| compound | symmetry | case | theory | result |
|---|---|---|---|---|
| titanium (Ti) | P6_3/mmc | dilute-limit Au incorporation | ML-r²SCAN | heat of solution ΔH_sol from the pure element -0.86 eV |
| Ca3CoSi4PdAu4 | I-43m | - | ML-r²SCAN | estimated band gap 0.00 eV |